We used a machine-learned model to estimate what the named method would give for every value below; these are not calculations or measurements. Some random noise has been added.

Evaluating the relaxed separation work (lower of the values for leaving the impurity on the film or on the substrate) for Li (110) in contact with Nb-terminated NbB₂ (0001) across an interface containing 2.4e14 O atoms per square centimetre (remark: this method has passed no lab check, and failed one on pairs that react) with estimated r²SCAN+rVV10 gives 2.40 J/m2.
The estimated r²SCAN data give the relaxed separation energy per unit area for RuAl (110) bonded to ReB₂ (112̄0) with B impurities at 4.0e14 cm⁻² in between (remark: not checked against measurements) as 4.5 J/m2.
The estimated r²SCAN functional places the separation energy per unit area (after relaxation, impurity kept on the side that minimizes the energy) for MgO (110) coated with Pt (111), with 9.2 O atoms per square nanometre at the boundary (remark: not checked against measurements) at 1.6 J/m2.
For a single Ti interstitial at the buried interface of Hf-covered Ge (100) (remark: an idealized interface), the estimated r²SCAN segregation energy (minimum dopant energy over interface sites minus its energy within the semiconductor) is about -3.3 eV.
Here the capture energy (drop in energy on adding one neutral interstitial to the neutral cluster) for Ni at an interstitial site attached to a monovacancy with three P substituted in its first shell in α-Ge is given by estimated HSE as 3.8 eV.
The predicted relaxed adhesion energy (work per area to split the interface, minimized over which surface keeps the impurity) for the Tl (0001)/TiC (001) interface with B at 10.0 atoms per nm² (remark: this method has passed no lab check, and failed one on pairs that react), using estimated r²SCAN+rVV10, is 1.2 J/m2.
We consider the defect in silicon made by adding Nb at an interstitial site to a cluster of three Al substituted next to a vacancy, for which the estimated HSE attachment energy (one extra neutral interstitial joining a neutral cluster, positive if bound) is about 2.2 eV.
For In on a host lattice site at the Ge (100) face beneath a layer of Y₃Si₅ (remark: an idealized interface), estimated r²SCAN gives the segregation energy (best interface site versus semiconductor bulk, negative values favour pile-up) as -0.9 eV.
The estimated HSE prediction for the binding energy (positive if they attract) (between neutral defects) of Co on Cd's site next to Li on Cd's site in zinc-blende CdTe (F-43m) is 1.34 eV.
